Estimated by a model fitted to DFT

According to surrogate DFT-HSE06, S_O–Fe_i in low quartz (silica) (remark: shallow levels aren't counted) has a transition level ε(+/0) measured from the VBM of 4.27 eV.